Neural-network predictions for materials that may not exist (not first-principles results)

Os₅Si₄ (R3̄m, no. 166) by ML-r2SCAN -> predicted band gap 0.00 eV